Estimates, from a fitted model

Columns: ML-estimated fundamental gap [eV]; ML-estimated compression modulus [GPa]; ML-estimated low-frequency dielectric constant; ML-estimated formation enthalpy [eV/atom]
AgScPS$_{4}$ | 2.27 44.9 11.6 -0.97
BaGa0.1Bi0.9Te3 | 0.36 31.4 47.4 -0.90
Dy$_{3}$Ga$_{0.96}$Al$_{0.04}$S$_{6}$ | 2.82 78 13.3 -1.99
Ni$_{3}$AsS$_{4}$Se | 0.75 72 14.8 -0.42
AlSBr$_{0.76}$I$_{0.24}$ | 3.87 13.5 6.3 -1.30
RbLaAl$_{9}$Pr$_{3}$S$_{20}$ | 2.99 45.0 14.5 -1.70
Ga4Te21Sn6FeAg4 | 0.66 28.3 15.6 -0.25
InLu$_{0.15}$Bi$_{0.85}$O$_{3}$ | 2.85 132 44.0 -1.73